A fitted model's guesses for materials that may not exist (not simulated directly)

When a substitutional indium impurity at the sulfur site (InS) in Sr4ZnS5 in I-4, tetragonal is calculated with ML-r²SCAN with HSE06 band edges (remark: further charges may be stable), the donor level (+1/0) below Ec is 1.29 eV.